# Learned estimates of DFT results for known or invented materials (not simulated directly)

SnRhNiLaSb [P2/m, #10] by ML-PBEsol + spin-orbit coupling → ρ(300 K) 34.3 μΩ cm
InAu<sub>14</sub>Cr [Amm2, #38] by ML-r2SCAN meta-GGA → ρ(300 K) 13.0 μΩ cm
CoTiW2S6 [P-62m] by ML-r2SCAN meta-GGA → ρ(300 K) 91 μΩ cm
SiP (silicon phosphide) [I4mm, #107] by ML-r2SCAN meta-GGA → ρ(300 K) 7.7 μΩ cm
Y<sub>2</sub>LaCa<sub>4</sub>Cl [I4/mcm, #140] by ML-r2SCAN meta-GGA → ρ(300 K) 104 μΩ cm
Ag<sub>6</sub>NiBaGe<sub>5</sub> [Pnma, #62] by ML-r2SCAN meta-GGA → ρ(300 K) 46.2 μΩ cm
HfGe [P6<sub>3</sub>/mmc, #194] by ML-DFT (PBEsol) → ρ(300 K) 30.8 μΩ cm
Mn<sub>2</sub>Sr [Fd-3m, #227] by ML-r2SCAN meta-GGA → ρ(300 K) 62 μΩ cm
Pt<sub>5</sub>Ba<sub>12</sub>P [C2/m, #12] by ML-r2SCAN meta-GGA → ρ(300 K) 54 μΩ cm
AuPdTi<sub>2</sub> [P4/mmm, #123] by ML-r2SCAN meta-GGA → ρ(300 K) 18.7 μΩ cm
TaRu7 [P-6m2] by ML-r2SCAN meta-GGA → ρ(300 K) 23.1 μΩ cm
Ti3N2 [R-3m] by ML-r2SCAN meta-GGA → ρ(300 K) 37.1 μΩ cm
Rh<sub>3</sub>IrC [Pm-3m, #221] by ML-r2SCAN meta-GGA → ρ(300 K) 23.9 μΩ cm
Sc<sub>4</sub>YSe<sub>6</sub> [Cmcm, #63] by ML-r2SCAN meta-GGA → ρ(300 K) 91 μΩ cm
PtMo<sub>2</sub>TiC<sub>2</sub> [P6<sub>3</sub>/mmc, #194] by ML-r2SCAN meta-GGA → ρ(300 K) 56 μΩ cm
CoNiSiP [Pmc21] by ML-PBEsol + spin-orbit coupling → ρ(300 K) 19.7 μΩ cm
Sc6TiN7 [R-3] by ML-r2SCAN meta-GGA → ρ(300 K) 18.2 μΩ cm
Rh<sub>16</sub>Y<sub>3</sub>Pr<sub>3</sub> [C2/m, #12] by ML-DFT (PBEsol) → ρ(300 K) 62 μΩ cm
MnCo<sub>2</sub>Si [P4/mmm, #123] by ML-DFT (PBEsol) → ρ(300 K) 14.5 μΩ cm
ReTa [Pm-3m, #221] by ML-PBEsol + spin-orbit coupling → ρ(300 K) 5.8 μΩ cm
NbPdS [P2<sub>1</sub>3, #198] by ML-PBEsol + spin-orbit coupling → ρ(300 K) 116 μΩ cm
BaCa7Ga8Pd8 [Cm] by ML-r2SCAN meta-GGA → ρ(300 K) 48 μΩ cm
ZnFeCaP [P4/nmm, #129] by ML-DFT (PBEsol) → ρ(300 K) 32.2 μΩ cm
Au<sub>4</sub>PdNb<sub>6</sub>Sr<sub>6</sub>N<sub>3</sub> [P3, #143] by ML-r2SCAN meta-GGA → ρ(300 K) 59 μΩ cm